Estimates, from a fitted model

For each compound: ML-estimated coefficient of thermal conductivity [W/(m K)]; ML-estimated Debye temperature [K]; ML-estimated hardness H [GPa]; ML-estimated formation enthalpy [eV atom⁻¹]; ML-estimated average atomic volume [Å³]
SbLaS4 | 1.23 240 1.9 -1.15 25
Cu0.05Pd0.85Rh0.15Te2 | 12.1 210 2.1 -0.32 24
Ba3Mg3Mo2O12 | 2.74 450 10 -2.85 13.2
TbDyO₃ (P1, #1) | 2.87 400 7.6 -3.85 14.4
InSe6Y3 | 1.09 230 2.9 -1.74 26
CdI | 0.74 120 0.39 -0.51 34
Gd₃GaCoO₇ | 2.23 400 8 -3.05 12.9
Lu₇Co₂Te₂ | 1.34 200 4.3 -0.71 24